| Compound | Space group | Case | Method | Percentage contribution of tunneling to thermal conductivity |
|---|---|---|---|---|
| IrBr₃ (iridium(III) bromide) | C2/m | at 300 K | ML-r2SCAN+rVV10 | 1 |